## bilayer V2PdSe6
ML-r2SCAN+rVV10 results
remark: this method failed a lab check
W_sep: 0.378 J/m^2